Values estimated by a neural network (not simulated directly):

With ML-DFT (r2SCAN), we obtain for trigonal K2ZrF6 (space group No. 164) (remark: without LO-TO splitting) a highest-frequency Γ mode without LO–TO splitting of 581 cm^-1. With ML-r²SCAN+rVV10, we obtain for a-Hf0.75Sr0.13Al0.12O1.81 (remark: a learned potential made the glass) a formation energy E_f of -3.65 eV per atom. With ML-DFT (r2SCAN), we obtain for CaSc4S7 (space group Cm) (at 300 K) a κ_lat without phonon-isotope scattering of 2.27 W/m-K. With ML-r²SCAN with HSE06's shift, we obtain for Fe38Ge38Ti24 metallic glass (remark: a learned potential made the glass; this method failed a lab check) a predicted Tauc band gap of 2.69 eV. Calculations on MnAlTiS4 (space group Pcca) with ML-hybrid DFT (HSE06) yield a predicted energy gap of 0.99 eV. Calculations on a-As34Nb12S31Te23 with ML-r²SCAN+rVV10 (remark: a learned potential made the glass) yield a formation energy E_f of -0.17 eV per atom. Calculations on the (100) orthorhombic PbSe surface (space group No. 62) with ML-r²SCAN+rVV10 yield an ionization energy of 4.59 eV. Calculations on La on Ge's site in MgCdGe2P4 (space group I-4) with an ML model of the study of a defect (r²SCAN, against HSE06's band edges) (remark: further charges may be stable) yield a mid-gap defect formation energy in the most favourable chemical-potential limit of 2.70 eV.